Machine-learning estimates, not calculations

At the ML-estimated HSE06 level, a calcium substitutional on tin paired with an iron substitutional on tin in tetragonal rutile tin dioxide shows an association energy for (Ca_Sn-Fe_Sn)^{+} formed from Ca_Sn^{0} + Fe_Sn^{+} (positive = bound) of 0.97 eV. At the estimated HSE06 level, diffusion of interstitial silicon in zinc-blende aluminum arsenide (net charge 0) shows a migration barrier of 1 eV. According to ML-predicted HSE06, diffusion of interstitial arsenic in θ-alumina (triply positive) has a migration barrier of 1.25 eV. According to surrogate HSE06, Sc on Ga's site next to interstitial Co in wurtzite GaN (P63mc) (remark: shallow levels aren't counted) has an ε(3+/2+) − E_v of 0.1 eV. According to surrogate HSE06, C on Ge's site next to a vacancy of Ge in rutile GeO2 (P42/mnm) has an association energy for (C_Ge-V_Ge)^{2-} formed from C_Ge^{0} + V_Ge^{2-} (positive = bound) of 1.27 eV. At the ML-estimated HSE06 level, Ga on O's site next to interstitial K in wurtzite ZnO (P63mc) (remark: shallow levels aren't counted) shows an ε(4+/2+) − E_v of 0.54 eV. At the ML-predicted HSE06 level, a fluorine substitutional on oxygen paired with lithium at an interstitial site in hexagonal lanthanum oxide shows an association energy for (F_O-Li_i)^{2+} formed from F_O^{+} + Li_i^{+} (positive = bound) of -0.12 eV. At the surrogate HSE06 level, B on Si's site next to Na on Si's site in alpha-quartz SiO2 (P3221) (remark: shallow levels aren't counted) shows an ε(+/0) − E_v of 1.38 eV. At the ML-estimated HSE06 level, F on O's site next to Li on In's site in bixbyite In2O3 (Ia-3) shows an association energy for (F_O-Li_In)^{2+} formed from F_O^{+} + Li_In^{+} (positive = bound) of 0.33 eV. According to estimated r2SCAN, diffusion of the Ga_Se-V_Se complex in zinc-blende ZnSe (singly positive) has a migration barrier of 1.84 eV. According to ML-HSE06, silver at a substitutional site paired with iron at an interstitial site in diamond cubic silicon has an association energy for (Ag_Si-Fe_i)^{-} formed from Ag_Si^{-} + Fe_i^{0} (positive = bound) of 1.15 eV. According to surrogate HSE06, a nitrogen substitutional on oxygen paired with a sulfur substitutional on oxygen in cubic scandium oxide has an association energy for (N_O-S_O)^{3+} formed from N_O^{+} + S_O^{2+} (positive = bound) of 1.87 eV. According to ML-predicted HSE06, a tantalum substitutional on silicon paired with beryllium at an interstitial site in zinc-blende SiGe (alloy in an ordered configuration) has an association energy for (Ta_Si-Be_i)^{-} formed from Ta_Si^{-} + Be_i^{0} (positive = bound) of 0.56 eV. At the estimated HSE06 level, a tantalum substitutional on titanium paired with iron at an interstitial site in anatase titanium dioxide (I4_1/amd, #141) shows an association energy for (Ta_Ti-Fe_i)^{2+} formed from Ta_Ti^{+} + Fe_i^{+} (positive = bound) of -0.18 eV. At the estimated HSE06 level, an arsenic substitutional on sulfur paired with a tungsten substitutional on zinc in zinc-blende ZnS (F-43m, #216) (remark: shallow levels aren't counted) shows an ε(+/0) − E_v of 2.16 eV. According to ML-estimated HSE06, carbon on the silicon site paired with a platinum substitutional on silicon in 4H-silicon carbide has an association energy for (C_Si-Pt_Si)^{+} formed from C_Si^{0} + Pt_Si^{+} (positive = bound) of 0.47 eV. At the ML-predicted r2SCAN level, Mo migration by the interstitial mechanism in ZnTe (F-43m) (zinc-blende, charge +2) shows a migration barrier of 0.76 eV. At the ML-estimated HSE06 level, a lanthanum substitutional on hafnium paired with a lithium substitutional on hafnium in m-hafnium oxide (remark: shallow levels aren't counted) shows an ε(+/0) − E_v of 0.51 eV. At the ML-HSE06 level, a boron substitutional on beryllium paired with an iron substitutional on beryllium in wurtzite beryllium oxide shows an association energy for (B_Be-Fe_Be)^{2+} formed from B_Be^{+} + Fe_Be^{+} (positive = bound) of -0.56 eV. According to ML-HSE06, germanium at a substitutional site paired with nitrogen at an interstitial site in C (carbon) (Fd-3m, #227) has an association energy for (Ge_C-N_i)^{+} formed from Ge_C^{0} + N_i^{+} (positive = bound) of 0.53 eV. According to ML-HSE06, Sc on Hf's site next to a vacancy of Hf in HfZrO4 (Pc) (an ordered alloy) (remark: shallow levels aren't counted) has an ε(2-/3-) − E_v of 1.94 eV. According to surrogate HSE06, a copper substitutional on tungsten paired with a tantalum substitutional on tungsten in 2H-tungsten diselenide (remark: shallow levels aren't counted) has an ε(2-/3-) − E_v of 1.28 eV. At the estimated HSE06 level, a silver substitutional on cadmium paired with a nitrogen substitutional on tellurium in zinc-blende cadmium telluride (F-43m, #216) (remark: shallow levels aren't counted) shows an ε(-/2-) − E_v of 0.51 eV. According to surrogate HSE06, an arsenic substitutional on silicon paired with the silicon vacancy in beta-silicon nitride (P6_3/m, #176) (remark: shallow levels aren't counted) has an E_c − ε(2-/3-) of 3.02 eV.